Crystal & Space group & Case & Functional & Remark & Result \\
\hline
Li₂Ti₃GaP₃RhO₁₇ & P2/c & - & ML-r2SCANh & without LO-TO splitting & ω_max(Γ) 1130 1/cm \\
Tl₆Sr₃Ba₂Rb₄ & R3̄ & - & ML-r2SCAN & without LO-TO splitting & ω_max(Γ) 121 1/cm \\
Al & - & dilute-limit Ga incorporation & ML-r2SCAN & - & dissolution energy from the elemental solute 0.30 eV \\
MnSn₂Se₃ & Pnma & - & ML-r2SCAN+rVV10 and HSE06 & - & low-frequency dielectric constant 26.7 \\
Ir5Sn & Cmmm & - & ML-r2SCAN & - & shear modulus G 134 GPa \\
Immm RbO(011) on R-3m RbYS2(0001) & - & - & ML-r2SCAN+rVV10 with HSE06 band edges & - & VBO (film − the substrate) 0.72 eV \\
amorphous Si₀.₄₂Al₀.₃₁Nb₀.₂₇O₀.₈₃N₀.₇₇ & - & - & ML-r2SCAN+rVV10 & a learned potential made the glass & density ρ 3.73 g/cc \\
CaNaBr₃ & R3̄ & - & ML-r2SCAN+rVV10 & - & shear modulus G 9.6 GPa \\